# Surrogate-model predictions for known or invented materials (not simulated directly)

Crystal; Space group; System; Method; Remark; Result
BaSeO3; Pnma; Ba vacancy (V_Ba), in the growth that favours it most; ML-r²SCAN with HSE06 band edges; further charges may be stable; defect formation energy at mid-gap 0.47 eV
Mg5SeTe4; I4/mmm; interstitial Mg, in the growth that favours it most; ML-r²SCAN with HSE06 band edges; further charges may be stable; defect formation energy at mid-gap 0.69 eV
SrMg2O3; Immm; H interstitial defect (H_i); an ML model of the study of a defect (r²SCAN, against HSE06's band edges); further charges may be stable; defect formation energy E_f (EF at midgap, most favorable chemical potentials) 1.30 eV
Sr2BeN2; I4/mmm; substitutional Dy on the Sr site (Dy_Sr), in the growth that favours it most; ML-r²SCAN with HSE06 band edges; further charges may be stable; defect formation energy at mid-gap 0.02 eV
InAlO3; Pnma; K interstitial defect (K_i); an ML model of the study of a defect (r²SCAN, against HSE06's band edges); further charges may be stable; defect formation energy E_f (EF at midgap, most favorable chemical potentials) 8.36 eV
Be3Se2S; Cmc21; substitutional As on the Se site (As_Se); an ML model of the study of a defect (r²SCAN+rVV10, against HSE06's band edges, with one trapped carrier's self-interaction removed); further charges may be stable; defect formation energy E_f (EF at midgap, most favorable chemical potentials) 0.26 eV
NaCu2SbCl6; R-3; Cl vacancy (V_Cl), in the growth that favours it most; ML-r²SCAN+rVV10 with HSE06 band edges; further charges may be stable; defect formation energy at mid-gap 1.71 eV
C5H5NO4S; P212121; H vacancy (V_H), in the growth that favours it most; ML-r²SCAN with HSE06 band edges; further charges may be stable; defect formation energy at mid-gap 1.47 eV
HfOS; P213; substitutional Mo on the Hf site (Mo_Hf), in the growth that favours it most; ML-r²SCAN with HSE06 band edges; further charges may be stable; defect formation energy at mid-gap 2.07 eV
GeO2; C2/m; Ge vacancy (V_Ge), in the growth that favours it most; ML-r²SCAN with HSE06 band edges; further charges may be stable; defect formation energy at mid-gap 7.90 eV
antifluorite Mg2C; -; H interstitial defect (H_i); an ML model of the study of a defect (r²SCAN, against HSE06's band edges); further charges may be stable; defect formation energy E_f (EF at midgap, most favorable chemical potentials) 0.70 eV
Ba2AgSb; Fm-3m; substitutional O on the Sb site (O_Sb), in the growth that favours it most; ML-r²SCAN+rVV10 with HSE06 band edges; further charges may be stable; defect formation energy at mid-gap 2.36 eV